Neural-network predictions for known or invented materials

AgNbO3/AgTaO3 on PbSnO3(001) | an ML model of a dielectric-dependent hybrid+SOC (remark: this method failed a lab check) | conduction band offset ΔE$_c$ (positive if lower in AgNbO$_3$): 0.77 eV
Al$_2$MgS$_4$ [#166], substitutional Y on the Mg site | ML-DD-RSH-CAM (remark: further charges may be stable) | ε(+1/0) − E$_v$: 3.14 eV
PbAu$_2$Ca$_6$Cs$_2$Sb$_3$ [#107], (112) surface | ML-r2SCAN+rVV10 | E$_{surf}$: 0.57 J m-2
Pb$_2$K$_2$Si$_2$O$_7$ [#164] | ML-DFT (r2SCAN) | total (electronic + ionic) dielectric constant: 10.2
ordered GeS$_{0.875}$Se$_{0.125}$ [#160], Ge and S on each other's sites, charge: 0 | ML-r2SCAN+rVV10 | formation energy of a pair of neighbouring anti-site defects: 2.13 eV
MgO/InGaN (18.75% In) (substrate: ZnO(10$\bar{1}$0)) | ML-HSE06+SOC (remark: this method failed a lab check) | valence band offset ΔE$_v$ (positive if lower in In$_{0.1875}$Ga$_{0.8125}$N): -0.95 eV
ordered CoAs$_{0.5}$P$_{0.5}$ [#11], (001) surface | ML-DFT (r2SCAN) | oxygen adsorption energy calculated with the r²SCAN functional: 0.66 eV
TcHfBa$_2$O$_6$ [#12], (100) surface | ML-DFT (r2SCAN) | E$_{surf}$: 1.35 J m-2
glassy B$_2$O$_3$–P$_2$O$_5$–Al$_2$O$_3$ (45 mol% B$_2$O$_3$, 30 mol% P$_2$O$_5$, 25 mol% Al$_2$O$_3$) | ML-DFT (r2SCAN) (remark: a learned potential made the glass) | low-frequency dielectric constant: 4.21
Mg$_7$Sb$_8$P$_2$Pd$_7$ [#121] | ML-DFT (r2SCAN) | bulk modulus K: 80 GPa
Fr2CuAg3H3F10 [I41/amd] | ML-r2SCAN and HSE06 | total (electronic + ionic) dielectric constant: 7.8
In$_{0.125}$Al$_{0.1875}$Ga$_{0.6875}$N/In$_{0.0625}$Al$_{0.375}$Ga$_{0.5625}$N (substrate: Al$_{0.625}$Ga$_{0.375}$N(0001)) | ML-HSE06+SOC (remark: this method failed a lab check) | conduction band offset ΔE$_c$ (positive if lower in In$_{0.125}$Al$_{0.1875}$Ga$_{0.6875}$N): 0.40 eV
RuSbTe [#14], vacancy on the Te sublattice | ML-DD-RSH-CAM (remark: further charges may be stable) | ε(0/-1) − E$_v$: 0.55 eV
PbSe (100) (Fm$\bar{3}$m)/MoSe$_2$ (0001) (P6$_3$/mmc) heterojunction | ML-r2SCAN+rVV10 with HSE06 band edges | valence band offset ΔE$_v$ (positive if lower in MoSe$_2$): 0.74 eV
LiBa3RuMoO9 [P-3m1] | ML-r2SCAN+U | effective hole mass: 6.0 mₑ
magnesium in molybdenum at 700 K | ML-DFT (r2SCAN) | Gibbs free energy of grain boundary segregation: -0.50 eV
AlAs/AlGaAs (31.25% Al) (substrate: GaAs(001)) | ML-HSE06+SOC (remark: this method failed a lab check) | valence band offset ΔE$_v$ (positive if lower in Al$_{0.3125}$Ga$_{0.6875}$As): -0.41 eV
LiNaRb$_4$As$_2$O$_8$ [#35] | ML-r2SCANh | estimated band-gap energy: 5.28 eV
Au$_8$Zr$_8$Y$_3$Sr$_3$ [#131], (001) surface | ML-DFT (r2SCAN) | E$_{surf}$: 0.67 J m-2
ZnPdSr [#187] | ML-DFT (r2SCAN) | estimated band-gap energy: 0.00 eV
CsCaCO$_3$F [#189], (30$\bar{3}$1) surface | ML-r2SCAN+rVV10 | IP: 4.94 eV
Mo$_2$Ti$_3$ [#166], (10$\bar{1}$4) surface | ML-DFT (r2SCAN) | work function Φ: 3.63 eV
C$_4$H$_{14}$Al$_2$I$_2$O$_{10}$P$_2$ [#14] | ML-hybrid DFT (HSE06) | estimated band-gap energy: 5.90 eV
amorphous SiO$_2$/HfO$_2$ with a dipole layer of Be oxide (3.6×10¹⁴ cations/cm²) | ML-DFT (r2SCAN) (remark: a learned potential made the glass; this method failed a lab check; the HfO2 is largely crystalline) | shift in threshold voltage: 0.054 V